crystal, space group, functional, CBM effective mass [mₑ]
C6H6NO8LaS, P-1, ML-r2SCAN+rVV10, 9.7
cesium rubidium bismuth oxide (CsRbBi₂O₄), No. 5, ML-r2SCAN, 0.93
hafnium titanium tungsten nitride (Hf₂TiWN₆), No. 63, ML-r2SCAN, 0.70
potassium yttrium zirconium sulfide (K₃Y₃ZrS₈), No. 166, ML-r2SCAN+rVV10, 0.71